compound, space group, theory, refractive index anisotropy (Δn)
orthorhombic HfOBr, "Pmmn, #59", ML-HSE, 0.435